Crystal  Space group  Theory  Remark  Result
SrMg2(AsO4)2  R-3, no. 148  ML-r2SCAN+U  without LO-TO splitting  maximum zone-center phonon frequency (no LO-TO splitting) 900 cm-1
Sc5PbS4  I4/m, no. 87  ML-r2SCAN  -  electrical resistivity at 300 K 43.5 uOhm cm